AlYSiO₅ in Pnma was studied in ML-r2SCAN, where its total (electronic + ionic) dielectric constant equals 10.
Within ML-HSE06+SOC, CdSe/Al0.25Ga0.75Sb on InP(001) (remark: this method failed a lab check) is found to have a valence band offset Ev(CdSe) − Ev(Al₀.₂₅Ga₀.₇₅Sb) of -1.5 eV.
Ga₂CaSe₃ in Pmma was studied in ML-GW (G₀W₀@HSE06), where its predicted Eg equals 2.2 eV.
Within ML-r2SCAN+rVV10, glassy Hf₀.₄₅Si₀.₃₅Pb₀.₂O₁.₈ (remark: a learned potential made the glass) is found to have a Young's modulus of 79 GPa.